Neural-network predictions for materials that may not exist (not calculations)

ML-r2SCAN gives La2SiGe2AsRh4 in Amm2 a universal anisotropic index of 0.16.
ML-r²SCAN+rVV10 gives ordered SnTe0.75S0.25 in Cmmm a universal anisotropic index of 2.4.